formula & symmetry & system & functional & WF [eV] \\
\hline
Hf3NbN2 & C2/m & (201)-oriented surface & ML-r2SCAN & 3.69 \\